{"formula": "NiInAs", "sg": "P-62m", "xc": "ML-DFT (r2SCAN)", "resistivity at 300 K [μΩ cm]": 30.5}
{"formula": "La5CTe4", "sg": "#87", "xc": "ML-DFT (r2SCAN)", "resistivity at 300 K [μΩ cm]": 61}
{"formula": "MgRh6Si3Sb", "sg": "P-6m2", "xc": "ML-DFT (r2SCAN)", "resistivity at 300 K [μΩ cm]": 34.1}
{"formula": "Os3SiO", "sg": "#63", "xc": "ML-DFT (PBEsol)", "resistivity at 300 K [μΩ cm]": 48}
{"formula": "Zr5O2N5", "sg": "#12", "xc": "ML-DFT (r2SCAN)", "resistivity at 300 K [μΩ cm]": 58}
{"formula": "CoLiP", "sg": "#129", "xc": "ML-DFT (PBEsol)", "resistivity at 300 K [μΩ cm]": 20.9}
{"formula": "Ta2Mg11B2N10", "sg": "#157", "xc": "ML-PBEsol with spin–orbit coupling", "resistivity at 300 K [μΩ cm]": 34.1}
{"formula": "Zn6Au6Ca", "sg": "#71", "xc": "ML-DFT (PBEsol)", "resistivity at 300 K [μΩ cm]": 17.0}
{"formula": "InSc4Te3", "sg": "#221", "xc": "ML-DFT (r2SCAN)", "resistivity at 300 K [μΩ cm]": 32.4}
{"formula": "Ca3CuAl4", "sg": "Pmmn", "xc": "ML-DFT (r2SCAN)", "resistivity at 300 K [μΩ cm]": 33.9}
{"formula": "Sn6Co7FeAc3", "sg": "#6", "xc": "ML-DFT (PBEsol)", "resistivity at 300 K [μΩ cm]": 144}
{"formula": "Bi2TaO5", "sg": "P-1", "xc": "ML-DFT (r2SCAN)", "resistivity at 300 K [μΩ cm]": 52}
{"formula": "Ca3La6Sn9Ru2Pt", "sg": "C2/m", "xc": "ML-DFT (r2SCAN)", "resistivity at 300 K [μΩ cm]": 146}
{"formula": "Re2W3B4C3", "sg": "#160", "xc": "ML-DFT (r2SCAN)", "resistivity at 300 K [μΩ cm]": 18.1}
{"formula": "AgZn2Zr2Mg3", "sg": "#8", "xc": "ML-DFT (r2SCAN)", "resistivity at 300 K [μΩ cm]": 39.5}
{"formula": "NiLaSb2", "sg": "#129", "xc": "ML-DFT (r2SCAN)", "resistivity at 300 K [μΩ cm]": 78}
{"formula": "InSc2N", "sg": "#166", "xc": "ML-DFT (r2SCAN)", "resistivity at 300 K [μΩ cm]": 22.5}
{"formula": "AuRuLa2C", "sg": "#123", "xc": "ML-DFT (r2SCAN)", "resistivity at 300 K [μΩ cm]": 23.0}
{"formula": "TlAg5O", "sg": "#129", "xc": "ML-DFT (r2SCAN)", "resistivity at 300 K [μΩ cm]": 12.3}
{"formula": "RhNd2Si3", "sg": "#191", "xc": "ML-DFT (r2SCAN)", "resistivity at 300 K [μΩ cm]": 42.0}
{"formula": "NiAuB2", "sg": "#62", "xc": "ML-DFT (r2SCAN)", "resistivity at 300 K [μΩ cm]": 20.2}
{"formula": "Sr3Sn2AsPd2", "sg": "P-62m", "xc": "ML-DFT (PBEsol)", "resistivity at 300 K [μΩ cm]": 37.0}
{"formula": "MoFe3Nb2Hf2", "sg": "#5", "xc": "ML-DFT (r2SCAN)", "resistivity at 300 K [μΩ cm]": 48}
{"formula": "Co3InAl15Gd2", "sg": "#12", "xc": "ML-DFT (PBEsol)", "resistivity at 300 K [μΩ cm]": 32.0}